Surrogate-model predictions

* zinc-blende InP, Sc on In's site next to Sr on In's site: surrogate HSE06 (remark: shallow levels aren't counted) +1/-1 charge-state transition energy above the VBM 0.1 eV
* zinc-blende GaAs, Na on Ga's site next to Ni on Ga's site: ML-predicted HSE06 stabilization energy of the pair in Na_Ga(-1) + Ni_Ga(0) → Na_Ga–Ni_Ga(-1) 0.33 eV
* m-HfO2, nearest-neighbor pair of an O atom at an interstitial site and a Fe interstitial: ML-estimated HSE06 (remark: shallow levels aren't counted) +1/0 thermodynamic level (from VBM) 2.33 eV
* 4H-SiC, Al on C's site next to Au on C's site: surrogate HSE06 (remark: shallow levels aren't counted) charge transition level (+1/0) below the conduction band minimum 2.26 eV
* Si3N4 (P63/m), migration of interstitial As, β-phase, charge 0: ML-predicted r2SCAN migration barrier 0.24 eV
* α-quartz SiO2, single H interstitial as a nearest neighbour of a single Si vacancy: ML-estimated HSE06 (remark: shallow levels aren't counted) -1/-2 thermodynamic level (from VBM) 4.89 eV
* rutile TiO2 (P42/mnm), As_O substitution paired with a Nb atom occupying a Ti site: surrogate HSE06 energy released by the reaction As_O(+5) + Nb_Ti(+1) → As_O–Nb_Ti(+6) -0.03 eV
* bixbyite Sc2O3, F(i) carrying total charge -1: ML-predicted r2SCAN kinetic barrier to long-range diffusion 1.52 eV